Values estimated by a neural network for materials that may not exist (not simulated directly):

Formula & Functional & Electron injection barrier [eV] \\
\hline
Au(001)/rock salt-type NaCl(001) interface & ML-r²SCAN+rVV10 with HSE06 band edges & 3.5 \\